Output of a DFT surrogate for real and hypothetical materials (not simulated directly).

When an Al0.8125Ga0.1875As0.4375Sb0.5625/In0.4375Al0.5625As0.875Sb0.125 heterostructure grown on GaSb(001) is calculated with ML-HSE06 + SOC (remark: this method failed a lab check), the electron barrier from the first layer into the second is -0.47 eV.
When an AlxGa1−xN (x = 0.8125)/InxAl1−xN (x = 0.25) heterostructure grown on GaN(10−10) is calculated with ML-HSE06 + SOC (remark: this method failed a lab check), the electron barrier from the first layer into the second is -0.83 eV.
We ran ML-HSE06 + SOC on Al0.6875Ga0.3125P/In0.4375Al0.5Ga0.0625P on GaP(001) (remark: this method failed a lab check) and found that its electron barrier from the first layer into the second is -0.02 eV.
When a CdTe/HgxZn1−xTe (x = 0.4375) heterostructure grown on CdTe(001) is calculated with ML-HSE06 + SOC (remark: this method failed a lab check), the electron barrier from the first layer into the second is -0.34 eV.
We ran ML-HSE06 + SOC on Al0.6875Ga0.3125N/Mg0.375Cd0.25Zn0.375O on In0.25Ga0.75N(0001) (remark: this method failed a lab check) and found that its electron barrier from the first layer into the second is -1.10 eV.
When an InAs1−xPx (x = 0.25)/In0.25Al0.75As0.4375Sb0.5625 heterostructure grown on InAs(001) is calculated with ML-HSE06 + SOC (remark: this method failed a lab check), the electron barrier from the first layer into the second is 1.12 eV.
When GaP0.375Sb0.625/Al0.8125Ga0.1875As0.5P0.5 on InP(001) is calculated with ML-HSE06 + SOC (remark: this method failed a lab check), the electron barrier from the first layer into the second is -0.28 eV.
When an InxAl1−xAs (x = 0.4375)/In0.8125Ga0.1875As0.75P0.25 heterostructure grown on InP(001) is calculated with ML-HSE06 + SOC (remark: this method failed a lab check), the electron barrier from the first layer into the second is -0.62 eV.
When Al0.875Ga0.125N/In0.125Al0.125Ga0.75N on GaN(0001) is calculated with ML-HSE06 + SOC (remark: this method failed a lab check), the electron barrier from the first layer into the second is -1.33 eV.
We ran ML-HSE06 + SOC on an InxGa1−xN (x = 0.25)/In0.25Al0.125Ga0.625N heterostructure grown on GaN(10−10) (remark: this method failed a lab check) and found that its electron barrier from the first layer into the second is 0.14 eV.
We ran ML-HSE06 + SOC on an AlxGa1−xN (x = 0.1875)/In0.125Al0.6875Ga0.1875N heterostructure grown on GaN(0001) (remark: this method failed a lab check) and found that its electron barrier from the first layer into the second is 0.19 eV.
We ran ML-HSE06 + SOC on a ZnS1−xTex (x = 0.8125)/MgS heterostructure grown on ZnTe(001) (remark: this method failed a lab check) and found that its electron barrier from the first layer into the second is 0.23 eV.
When an AlAs/InxGa1−xSb (x = 0.1875) heterostructure grown on GaP0.5Sb0.5(001) is calculated with ML-HSE06 + SOC (remark: this method failed a lab check), the electron barrier from the first layer into the second is 0.08 eV.
When a MgS1−xSex (x = 0.875)/In0.625Ga0.375As0.1875P0.8125 heterostructure grown on InP(001) is calculated with ML-HSE06 + SOC (remark: this method failed a lab check), the electron barrier from the first layer into the second is -0.78 eV.
When an InAs1−xPx (x = 0.5)/InxAl1−xAs (x = 0.375) heterostructure grown on InP(001) is calculated with ML-HSE06 + SOC (remark: this method failed a lab check), the electron barrier from the first layer into the second is 0.63 eV.
When an In0.3125Ga0.6875As0.25Sb0.75/InxAl1−xAs (x = 0.9375) heterostructure grown on In0.625Al0.375As(110) is calculated with ML-HSE06 + SOC (remark: this method failed a lab check), the electron barrier from the first layer into the second is -0.54 eV.